Estimates, from a fitted model

Columns: ML-estimated Debye temperature [K]; ML-estimated maximum zone-centre phonon frequency [cm⁻¹]; ML-estimated melting point [K]; ML-estimated thermal conductivity λ [W/(m K)]; ML-estimated volume per atom V₀ [Å^3]
CeGa4Ti2 (I4/mmm): 342, 283, 1541, 7.0, 18.38
ErBr3O9: 257, 883, 647, 1.5, 15.03
SrSnSi: 268, 324, 1213, 7.4, 27.8
V4FeS8: 383, 422, 1421, 2.6, 16.66
Te2Pd0.8Au0.2: 205, 184, 981, 13, 24.5
Mo5P1.75B1.25 (I4/mcm): 485, 579, 2210, 18, 12.99
Cs2Pd3Se4: 126, 259, 1069, 1.2, 28.7
Zr0.9Ta0.1C0.96: 678, 588, 3535, 26, 13.04